Machine-learning estimates, not calculations

Crystal	Method	Remark	Work of separation [J/m²]
V3Ge(100)/Bi2MgO6(100) interface	ML-estimated r2SCAN+rVV10	this method failed a lab check: work of separation	5.9
Pm-3m LaSn3(111) on Fm-3m LiH(100)	ML-estimated r2SCAN+rVV10	this method failed a lab check: work of separation	0.4
MgAg(110)/Ru7B3(11-20) interface	ML-estimated r2SCAN+rVV10	-	3.3
NiSi(111)/Pd2Ge(11-21) interface	ML-estimated r2SCAN+rVV10	-	3